Estimated by a model fitted to DFT

4H-SiC (space group No. 186), pair made of an interstitial oxygen atom and magnesium on the carbon site (Oᵢ–Mg_{C}) / surrogate DFT-HSE06 (remark: shallow levels aren't counted) / transition level above valence band (+2/+1): 0.74 eV
Al2O3 (space group C2/m), Sb migration by the vacancy mechanism, θ-phase, on Al's site, paired with a vacancy of Al, charge -3 / ML-DFT-r2SCAN / migration barrier: 2.83 eV
monoclinic HfO2 (space group P21/c), Fe on Hf's site next to Ti on Hf's site / ML-estimated DFT-HSE06 / binding energy (positive if they attract) (Fe_Hf(-2) + Ti_Hf(-1) → Fe_Hf–Ti_Hf(-3)): -0.31 eV